{"formula": "Au1 Cu1 Mn1 Zn1", "sg": "I-4m2", "xc": "ML-r2SCAN", "free-carrier plasma frequency [eV]": 6.20}
{"formula": "Mn1 Ru2 Si3 V3", "sg": "Pmma", "xc": "ML-r2SCAN", "free-carrier plasma frequency [eV]": 2.29}
{"formula": "Co1 Ge1 V2", "sg": "P4/mmm", "xc": "ML-r2SCAN", "free-carrier plasma frequency [eV]": 3.44}
{"formula": "Al3 Cu2 Ga1 Hf1 Zr2", "sg": "Amm2", "xc": "ML-r2SCAN", "free-carrier plasma frequency [eV]": 2.48}
{"formula": "Mo1 Nb2 Sn4 Zr1", "sg": "P2₁", "xc": "ML-r2SCAN", "free-carrier plasma frequency [eV]": 2.69}
{"formula": "La3 Ti2 Zn7", "sg": "R-3m", "xc": "ML-r2SCAN", "free-carrier plasma frequency [eV]": 2.48}
{"formula": "Ca2 Mg3 Sc2", "sg": "C2/m", "xc": "ML-r2SCAN", "free-carrier plasma frequency [eV]": 2.66}
{"formula": "N6 Ta3 Ti1", "sg": "C2/m", "xc": "ML-r2SCAN", "free-carrier plasma frequency [eV]": 3.25}